Machine-learning estimates for possibly hypothetical materials (not simulated directly):

According to ML-r2SCAN+rVV10, Zn₂Ge₂SbP₃ in C2, no. 5 has a κ_L (avg., isotopically pure, 300 K, r2SCAN-BTE) of 22.8 W/(m·K).
According to ML-DFT (r2SCAN), Gd₃B₅ZrO₁₄ in Pmm2, no. 25 (at a temperature of 300 K) has an isotopically pure lattice thermal conductivity of 4.2 W/(m·K).
According to ML-DFT (r2SCAN), Au2ZnSiTe2O2 in C2 (at 300 K) has an isotopically pure lattice thermal conductivity of 1.06 W/(m·K).
At the ML-DFT (r2SCAN) level, LaPuS₃ in Pnma, no. 62 (temperature: 300) shows a κ_L (avg., isotopically pure, 300 K, r2SCAN-BTE) of 1.87 W/(m·K).
At the ML-DFT (r2SCAN) level, Ga₂TeSe₂ in Cc, no. 9 shows a κ_L (avg., isotopically pure, 300 K, r2SCAN-BTE) of 3.7 W/(m·K).
At the ML-DFT (r2SCAN) level, Sn3N4 in Fd-3m (at 300 K) shows an isotopically pure lattice thermal conductivity of 49 W/(m·K).
At the ML-DFT (r2SCAN) level, TiAlAgSeS₄ in P3, no. 143 shows a κ_L (avg., isotopically pure, 300 K, r2SCAN-BTE) of 1.37 W/(m·K).
At the ML-DFT (r2SCAN) level, NaCaP in P-62m (at 300 K) shows an isotopically pure lattice thermal conductivity of 3.9 W/(m·K).